Estimated by a model fitted to DFT

cubic TiC(100) on top of cubic ZnSe(110) by ML-r²SCAN+rVV10 (remark: this method failed a lab check: work of separation) => work of separation W$_{sep}$ 0.5 J/m^2
HfO$_2$(110) [Pca2$_1$] on top of cubic K$_3$OI(100) by ML-r²SCAN+rVV10 => work of separation W$_{sep}$ 1.95 J/m^2
hexagonal Ru(0001) on top of cubic PbF$_2$(111) by ML-r²SCAN+rVV10 (remark: this method failed a lab check: work of separation) => work of separation W$_{sep}$ 0.89 J/m^2
P6/mmm LaZn5(0001) on P63mc AlN(0001)A by ML-r²SCAN+rVV10 (remark: this method failed a lab check: work of separation) => work of separation W$_{sep}$ 2.54 J/m^2
cubic K(100) on top of cubic SrS(100) by ML-r²SCAN+rVV10 (remark: this method failed a lab check: work of separation) => work of separation W$_{sep}$ 0.24 J/m^2
cubic RuAl(100) on top of hexagonal YGa$_2$(10$\bar{1}$1) by ML-r²SCAN+rVV10 => work of separation W$_{sep}$ 4.5 J/m^2
cubic SrO(100) on top of cubic KCl(100) by ML-r²SCAN+rVV10 => work of separation W$_{sep}$ 0.3 J/m^2
rhombohedral CaPdF$_6$(01$\bar{1}$2) on top of hexagonal LiNbO$_2$(0001) by ML-r²SCAN+rVV10 => work of separation W$_{sep}$ 2.48 J/m^2
cubic ZrIr$_3$(100) on top of tetragonal PrOCl(001) by ML-r²SCAN+rVV10 (remark: this method failed a lab check: work of separation) => work of separation W$_{sep}$ 1.2 J/m^2
cubic Ni(111) on top of tetragonal CuAlSe$_2$(101) by ML-r²SCAN+rVV10 (remark: this method failed a lab check: work of separation) => work of separation W$_{sep}$ 1.73 J/m^2
R-3m Pt2Te3(0001) on Pm-3n V3Sb(111) by ML-r²SCAN+rVV10 => work of separation W$_{sep}$ 2.3 J/m^2
P6/mmm VB2(10-12) on Cmcm HfSi2(010) by ML-r²SCAN+rVV10 => work of separation W$_{sep}$ 3.83 J/m^2
Pm-3m BaMoO3(100) on P63/mmc LaSeF(10-10) by ML-r²SCAN+rVV10 (remark: this method failed a lab check: work of separation) => work of separation W$_{sep}$ 1.02 J/m^2
orthorhombic NbB(010) on top of orthorhombic Ni$_3$B(001) by ML-r²SCAN+rVV10 => work of separation W$_{sep}$ 5.37 J/m^2
W(100) [Im$\bar{3}$m] on top of rhombohedral Mo$_3$Te$_4$(10$\bar{1}$1) by ML-r²SCAN+rVV10 => work of separation W$_{sep}$ 2.63 J/m^2
cubic Fe(110) on top of hexagonal WSe$_2$(0001) by ML-r²SCAN+rVV10 (remark: this method failed a lab check: work of separation) => work of separation W$_{sep}$ 1.05 J/m^2
I4/mmm NbGa3(112) on P2/c ScNbO4(110) by ML-r²SCAN+rVV10 (remark: this method failed a lab check: work of separation) => work of separation W$_{sep}$ 0.94 J/m^2
hexagonal HfB$_2$(10$\bar{1}$1) on top of cubic HoTe(100) by ML-r²SCAN+rVV10 => work of separation W$_{sep}$ 1.73 J/m^2
hexagonal NbN(10$\bar{1}$0) on top of rhombohedral RbHoO$_2$(0001) by ML-r²SCAN+rVV10 (remark: this method failed a lab check: work of separation) => work of separation W$_{sep}$ 0.58 J/m^2
Cmcm Fe3Al2Si4(021) on I4/mmm In(110) by ML-r²SCAN+rVV10 => work of separation W$_{sep}$ 1.79 J/m^2
orthorhombic Bi$_2$GeO$_5$(100) on top of monoclinic La$_2$Si$_2$O$_7$(011) by ML-r²SCAN+rVV10 => work of separation W$_{sep}$ 0.85 J/m^2
I41/amd Sn(100) on P63mc MgTe(10-10) by ML-r²SCAN+rVV10 (remark: this method failed a lab check: work of separation) => work of separation W$_{sep}$ 0.47 J/m^2
tetragonal Ta$_2$B(101) on top of cubic YbHg(110) by ML-r²SCAN+rVV10 => work of separation W$_{sep}$ 2.62 J/m^2
orthorhombic NbB(111) on top of cubic Cu(111) by ML-r²SCAN+rVV10 => work of separation W$_{sep}$ 3.61 J/m^2
rhombohedral Ti$_8$C$_5$(0001) on top of hexagonal LiO(0001) by ML-r²SCAN+rVV10 (remark: this method failed a lab check: work of separation) => work of separation W$_{sep}$ 10.87 J/m^2
Pm-3m YbIn(110) on F-43m ZnS(110) by ML-r²SCAN+rVV10 (remark: this method failed a lab check: work of separation) => work of separation W$_{sep}$ 1.41 J/m^2
Fm-3m Ag(100) on P63/mmc Mg(10-11) by ML-r²SCAN+rVV10 => work of separation W$_{sep}$ 1.99 J/m^2
cubic NiAl(110) on top of orthorhombic Rb$_2$PtS$_2$(001) by ML-r²SCAN+rVV10 (remark: this method failed a lab check: work of separation) => work of separation W$_{sep}$ 0.47 J/m^2
tetragonal Sr$_2$Nb$_5$O$_9$(001) on top of hexagonal CdS(10$\bar{1}$0) by ML-r²SCAN+rVV10 (remark: this method failed a lab check: work of separation) => work of separation W$_{sep}$ 1.05 J/m^2
hexagonal Tc(0001) on top of monoclinic Hf$_2$Te(001) by ML-r²SCAN+rVV10 => work of separation W$_{sep}$ 2.5 J/m^2
Cmcm TaB(010) on Fd-3m TiW(111) [bcc (111)] by ML-r²SCAN+rVV10 => work of separation W$_{sep}$ 5.29 J/m^2
hexagonal ScB$_2$(11$\bar{2}$0) on top of tetragonal LaOF(101) by ML-r²SCAN+rVV10 (remark: this method failed a lab check: work of separation) => work of separation W$_{sep}$ 1.37 J/m^2